Machine-learning estimates, not calculations

| Formula | Method | Remark | Work of separation [J/m²] |
|---|---|---|---|
| Pmmm KAuO$_{2}$(010) covered by P2$_{1}$3 CoSi(110) | ML-predicted r2SCAN+rVV10 | this method failed a lab check: work of separation | 0.42 |